Surrogate-model predictions

ML-estimated r²SCAN+rVV10 predicts that the Ru(0001)/Si-ended A15-type Mo3Si(110) interface (remark: this method has passed no lab check, and failed one on pairs that react) has an interfacial cleavage energy of 4.6 J m⁻².
ML-estimated r²SCAN+rVV10 gives cubic ZrN(100)/orthorhombic Pd3B(001) a work of separation (WoS) of 2.6 J m⁻².
ML-estimated r²SCAN+rVV10 gives SiO2(100) [P41212]/chalcopyrite CaGeN2(110) a work of separation (WoS) of 2.3 J m⁻².
ML-estimated r²SCAN+rVV10 predicts that Fm-3m PbTe(110) on R-3m CuGaO2(01-12) has a work of separation (WoS) of 0.5 J m⁻².